According to ML-r2SCAN+rVV10 with HSE06 band edges, Sc on Th's site in ThCl4 [I41/amd] (in the growth that favours it most) (remark: further charges may be stable) has a formation energy ΔEf with the Fermi level at the center of the bandgap of 0.58 eV.